formula & space group & system & method & remark & result \\
\hline
HfGe/AlSb (110) Schottky contact & - & - & ML-r2SCAN & - & interface energy per unit area 1.03 J m⁻² \\
NbRu on top of amorphous HfO$_2$ & - & - & ML-r2SCAN & a learned potential made the glass; this method failed a lab check & effective work function (EWF) 3.93 eV \\
intermetallic RhPt & Pnma & (011) slab & an ML model of the study of adsorption in HSE06 (starting from r2SCAN's structures) & - & F adsorption energy (HSE06) 0.31 eV \\
scandium orthoborate & R$\bar{3}$c & - & ML-HSE06, on the structure from r2SCANh & - & HSE06 electronic dielectric constant 3.37 \\
KCrSnSe$_4$ (potassium chromium tin selenide) & P$\bar{1}$ & - & ML-GW (G0W0@r2SCAN) & - & estimated band gap 1.73 eV \\
junction between In$_{0.5}$Al$_{0.5}$As$_{0.5}$Sb$_{0.5}$ and InAs on GaSb(001) & - & - & ML-HSE06 with spin–orbit coupling & this method failed a lab check & CBM of the second layer relative to the first layer -0.90 eV \\
AgMoAsS & P6$_3$mc & Ge dopant on a S site, at the chemical potential limit most favorable to the defect & ML-r2SCAN+rVV10 with HSE06 band edges & further charges may be stable & formation energy with the Fermi level at midgap 1.71 eV \\
Sr$_3$Mo$_2$O$_9$ (strontium molybdenum oxide) & R$\bar{3}$c & - & ML-r2SCAN & - & m$_h$ 3.3 m₀ \\
glassy Te$_{57}$Se$_{31}$Ge$_{12}$ & - & - & ML-r2SCAN+rVV10 & a learned potential made the glass & mass density 5.15 g/cm³ \\
LaIr$_5$/O-terminated diamond (100) Schottky contact & - & - & ML-r2SCAN & - & interface energy per unit area -2.41 J m⁻² \\
amorphous Ge$_{0.7}$Ga$_{0.3}$O$_{1.85}$ on top of 4H-SiC & - & - & ML-r2SCAN with hybrid band edges & a learned potential made the glass; this method failed a lab check & electron tunneling barrier -0.28 eV \\
NaLuCr$_2$O$_8$ (sodium lutetium chromium oxide) & I$\bar{4}$m2 & - & ML-r2SCAN & - & static relative permittivity 9.8 \\
ZrW$_2$/Si (110) Schottky contact, with P segregation & - & - & ML-r2SCAN & - & interface energy per unit area -0.10 J m⁻² \\
Y$_2$BiS (yttrium bismuth sulfide) & R$\bar{3}$m & - & ML-r2SCAN & - & formation energy per atom -1.61 eV atom⁻¹ \\
K$_2$Ba$_8$O$_{10}$ & P1 & - & ML-r2SCAN+rVV10 & - & m$_h$ 3.6 m₀ \\
Sr2Zn8PIrPt8 & Immm & - & ML-r2SCAN & - & bulk modulus K 140 GPa \\
glassy MgO-Ga$_2$O$_3$-In$_2$O$_3$-SnO$_2$ (16.7 mol% SnO$_2$, 16 mol% Ga$_2$O$_3$ and 12.2 mol% In$_2$O$_3$, balance MgO) & - & - & ML-r2SCAN+rVV10 & a learned potential made the glass & modulus of elasticity 122 GPa \\
Cs$_2$NaAlH$_6$ (cesium sodium aluminum hydride) & P$\bar{3}$m1 & (10$\bar{1}$0) slab & ML-r2SCAN & - & γ$_{surf}$ 0.20 J m⁻² \\
IrAlTe (iridium aluminum telluride) & P2$_1$/c & - & ML-HSEsol & without LO-TO splitting & ω$_{max}$(Γ) 403 1/cm \\
BaBe$_4$ZnS$_6$ (barium beryllium zinc sulfide) & Cmcm & - & ML-r2SCAN+rVV10 & - & bulk modulus K 73 GPa \\
Na2GdI5 & Pnma & - & ML-r2SCAN & - & G 7.6 GPa \\
P63/mmc Hf(10-11) on I41/amd TbPO4(110) & - & - & ML-r2SCAN+rVV10 with HSE06 band edges & this method failed a lab check; 4f levels left out & Schottky barrier height for electrons 2.40 eV \\
glassy Bi$_{0.87}$Mg$_{0.13}$O$_x$N$_y$ (N/(N+O) = 0.19) & - & - & ML-r2SCAN+rVV10 & a learned potential made the glass & modulus of elasticity 46.5 GPa \\
LaCuF6 & R-3 & - & ML-r2SCAN+rVV10 & - & bulk modulus K 31.6 GPa \\